Formula, Space group, Method, Remark, Result
amorphous Ga₁₀As₂₈S₆₂, -, ML-HSE06 hybrid DFT, a learned potential made the glass, estimated band gap excluding tail states 2.45 eV
monoclinic Ag1 Au6 Sc1, C2/m, ML-r2SCAN meta-GGA, -, bulk elastic modulus 136 GPa